Machine-learning estimates, not calculations

Task: estimate the ML-r2SCAN+rVV10 result for a Fm-3m Xe(111)/Pbam Ca₂SnO₄(010) stack.
Answer: ideal work of separation 0.24 J/m2

Task: estimate the ML-r2SCAN+rVV10 result for a P2₁/m TaS₃(10-1)/I4₁/amd Sn(101) stack.
Answer: ideal work of separation 0.4 J/m2

Q: What does ML-r2SCAN+rVV10 give for a P6₃/mmc WSe₂(0001)/C2/c LaNbO₄(110) stack?
A: The ideal work of separation is 0.39 J/m2.

Task: estimate the ML-r2SCAN+rVV10 result for a P-31m Ta₂N(10-10)/Fm-3m ZrO₂(110) stack (remark: this method failed a lab check: work of separation).
Answer: ideal work of separation 2.53 J/m2

Q: What does ML-r2SCAN+rVV10 give for a Fd-3m YNi₂(110)/C2/c LuNbO₄(010) stack (remark: this method failed a lab check: work of separation)?
A: The ideal work of separation is 1.65 J/m2.

Task: estimate the ML-r2SCAN+rVV10 result for a P4/nmm Ta₂Se(001)/I4₁/amd Zr₉S₂(001) stack.
Answer: ideal work of separation 1.64 J/m2

Q: What does ML-r2SCAN+rVV10 give for P4/nmm CaHBr(001) on Pna21 MgGeN2(010)?
A: The ideal work of separation is 0.45 J/m2.

Q: What does ML-r2SCAN+rVV10 give for P63/mcm Hf5Ge3(10-10) on I4/mcm Mo2B(001)?
A: The ideal work of separation is 4.66 J/m2.

Task: estimate the ML-r2SCAN+rVV10 result for a Fm-3m Cu(110)/I4/mcm Cr₅B₃(101) stack.
Answer: ideal work of separation 4.11 J/m2

Task: estimate the ML-r2SCAN+rVV10 result for P63/mmc ZrNi3(0001) on Fm-3m Li3Sb(111) (remark: this method failed a lab check: work of separation).
Answer: ideal work of separation 1.6 J/m2

Q: What does ML-r2SCAN+rVV10 give for a Fm-3m SrO(100)/Fm-3m Cs₂PbCl₆(110) stack?
A: The ideal work of separation is 0.56 J/m2.

Q: What does ML-r2SCAN+rVV10 give for TiN(001) on HfSiO4(101) (zircon structure) (remark: this method failed a lab check: a work of adhesion's change between two substrates)?
A: The ideal work of separation is 1.31 J/m2.

Q: What does ML-r2SCAN+rVV10 give for an I4/mmm Ca₄As₂O(001)/I4/mmm SnF₄(001) stack?
A: The ideal work of separation is 0.63 J/m2.

Q: What does ML-r2SCAN+rVV10 give for a Cmc2₁ K₂S₃(100)/C2/c LuNbO₄(110) stack?
A: The ideal work of separation is 0.68 J/m2.

Q: What does ML-r2SCAN+rVV10 give for I4/mmm MoSi2(001) on Im-3m Li(100)?
A: The ideal work of separation is 2.27 J/m2.

Q: What does ML-r2SCAN+rVV10 give for a Cmcm CaAg(001)/Pm-3m YPd₃(100) stack?
A: The ideal work of separation is 2.86 J/m2.